Estimated by a model fitted to DFT

[ML-estimated HSE06] beta-gallium oxide (space group C2/m), defect pair of an O self-interstitial and substitutional Mo on the Ga site (Oᵢ–Mo(Ga)) (remark: shallow levels aren't counted): (3+/2+) charge transition level above the VBM = 1.15 eV
[ML-predicted HSE06] HfO2 (space group Pca21), Cd on Hf's site next to a vacancy of O: association energy for (Cd(Hf)-V(O))⁰ from Cd(Hf)²⁻ + V(O)²⁺ (positive = bound) = 1.72 eV